Estimated by a model fitted to DFT

Q: What does surrogate r2SCAN+rVV10 give for Ar(110) (Fm3̄m) deposited on TaRuSb(110) (F4̄3m)?
A: The separation work is 0.19 J/m2.

Task: estimate the surrogate r2SCAN+rVV10 result for ZrSi(010) (Cmcm) deposited on LaPt₂(100) (Fd3̄m).
Answer: separation work 3.32 J/m2

Q: What does surrogate r2SCAN+rVV10 give for RbIO₃(112̄0) (R3m) deposited on Ca₂Sn(100) (Pnma)?
A: The separation work is 1.27 J/m2.

Q: What does surrogate r2SCAN+rVV10 give for ScGe(001) (Cmcm) deposited on Ag₂F(101̄0) (P3̄m1)?
A: The separation work is 2.54 J/m2.

Task: estimate the surrogate r2SCAN+rVV10 result for Li(110) (Im3̄m) deposited on Zr₂Ni(110) (I4/mcm).
Answer: separation work 1.87 J/m2

Q: What does surrogate r2SCAN+rVV10 give for Ti₂AlC(0001) (P6₃/mmc) deposited on ZrTe₅(010) (Cmcm)?
A: The separation work is 2.33 J/m2.

Q: What does surrogate r2SCAN+rVV10 give for CaSnF₆(011̄2) (R3̄) deposited on TiO₂(101) (I4₁/amd)?
A: The separation work is 0.67 J/m2.

Task: estimate the surrogate r2SCAN+rVV10 result for TaC(100) (Fm3̄m) deposited on Ta₃Al₂C(100) (P4₁32).
Answer: separation work 3.46 J/m2

Q: What does surrogate r2SCAN+rVV10 give for P63/mcm Zr5Al3C(0001) on P63/mmc Tc(0001)?
A: The separation work is 4.21 J/m2.

Q: What does surrogate r2SCAN+rVV10 give for Co₂AlSi₂(112̄0) (P3̄m1) deposited on HfGe₂(010) (Cmcm)?
A: The separation work is 2.84 J/m2.

Q: What does surrogate r2SCAN+rVV10 give for LaTaO₄(001) (P2₁/c) deposited on SiGe(110) (F4̄3m)?
A: The separation work is 1.1 J/m2.

Q: What does surrogate r2SCAN+rVV10 give for Re(101̄0) (P6₃/mmc) deposited on LaOCl(001) (P4/nmm) (remark: this method failed a lab check: work of separation)?
A: The separation work is 0.55 J/m2.